Formula & Symmetry & Method & Predicted band gap [eV] \\
\hline
trigonal Ti₂HfZn₃N₆ & P31m & an ML model of an optimally tuned hybrid with spin-orbit coupling & 2.31 \\